Machine-learning estimates, not calculations

compound; functional; remark; work of separation [J/m²]
P6/mmm LaCu2(0001) on P63/mmc Mg(0001); ML-r²SCAN+rVV10; -; 2
K(110)/N-ended Ti₃AlN(111) interface; ML-r²SCAN+rVV10; this method has passed no lab check, and failed one on pairs that react; 1.1
Mo₅Si₃(110) [I4/mcm] on RuSi(100) [P2₁3]; ML-r²SCAN+rVV10; this method failed a lab check: work of separation; 4.1
I-43m Li3NbO4(110) on Pm-3m BaSnO3(110); ML-r²SCAN+rVV10; -; 1
TiAl(101)/LaPO₄(010) interface; ML-r²SCAN+rVV10; this method failed a lab check: a work of adhesion's change between two substrates; 1
Nb(110) on B-ended ScB2(11−21) (aluminium diboride structure); ML-r²SCAN+rVV10; this method has passed no lab check, and failed one on pairs that react; 4.9
YSi₂(101̄0) [P6/mmm] on Hf₃AlN(021) [Cmcm]; ML-r²SCAN+rVV10; -; 3.3
R-3m CdCN2(01-12) on Pnma BaCO3(100); ML-r²SCAN+rVV10; -; 0.6
Mg(101̄0) [P6₃/mmc] on CrB(111) [Cmcm]; ML-r²SCAN+rVV10; -; 2.5
CuGaSe₂(101) [I4̄2d] on AlAs(110) [F4̄3m]; ML-r²SCAN+rVV10; -; 0.7
Ti₅Te₄(110) [I4/m] on NiMnSb(100) [F4̄3m]; ML-r²SCAN+rVV10; -; 1.6
I4/mmm Pt2Si(101) on Pm-3n V3Sb(100); ML-r²SCAN+rVV10; -; 3.4
P4/mmm CoPt(101) on Pnnm RuAs2(010); ML-r²SCAN+rVV10; this method failed a lab check: work of separation; 2.5
SnSe₂(0001) [P3̄m1] on CeO₂(111) [Fm3̄m]; ML-r²SCAN+rVV10; -; 0.5
P6/mmm YCu5(10-10) on Pm-3n V3Sn(100); ML-r²SCAN+rVV10; -; 3.1
Ca₃Ti₂O₇(110) [Cmc2₁] on AlN(112̄0) [P6₃mc]; ML-r²SCAN+rVV10; -; 2.2
P63/mcm Ti5Si3(10-10) on Pnma Sb2S3(101); ML-r²SCAN+rVV10; this method failed a lab check: work of separation; 3.1
CuI(112̄0) [P6₃mc] on Sr₂SnS₄(100) [Ama2]; ML-r²SCAN+rVV10; -; 0.3
YbHg(100) [Pm3̄m] on Rh(111) [Fm3̄m]; ML-r²SCAN+rVV10; -; 3.5
I4/mmm Y2BiO2(103) on R-3m CuGaO2(01-12); ML-r²SCAN+rVV10; this method failed a lab check: work of separation; 1.1
Ca(001)/NiGe(210) interface; ML-r²SCAN+rVV10; this method has passed no lab check, and failed one on pairs that react; 2.3
SiGe(110) [F4̄3m] on BiO₂(100) [C2/c]; ML-r²SCAN+rVV10; -; 2
Ta₄N₅(001) [I4/m] on Na₄OI₂(001) [I4/mmm]; ML-r²SCAN+rVV10; this method failed a lab check: work of separation; 0.5
Pt(110) [Fm3̄m] on AgYTe₂(001) [P4̄2₁m]; ML-r²SCAN+rVV10; this method failed a lab check: work of separation; 2.3
NiSb₂(010) [Pnnm] on NbAs(001) [I4₁md]; ML-r²SCAN+rVV10; -; 2.7
LaCd(100) [Pm3̄m] on Gd₃BiO₃(100) [C2/m]; ML-r²SCAN+rVV10; this method failed a lab check: work of separation; 2
MnPt(001) [P4/mmm] on PdSi(101) [Pnma]; ML-r²SCAN+rVV10; -; 3.3
Nb(110)/C-ended W₂C(110) interface; ML-r²SCAN+rVV10; this method has passed no lab check, and failed one on pairs that react; 4.5
I4/mmm Ba2ZrO4(001) on I-42d MgSiAs2(101); ML-r²SCAN+rVV10; -; 0.7
HfH₂(112) [I4/mmm] on Sc₃InN(100) [Pm3̄m]; ML-r²SCAN+rVV10; -; 2.7
YIr₂(110) [Fd3̄m] on ScSi(010) [Cmcm]; ML-r²SCAN+rVV10; -; 3.9
Ir₃Si(001) [I4/mcm] on Ru₇B₃(101̄0) [P6₃mc]; ML-r²SCAN+rVV10; -; 4.7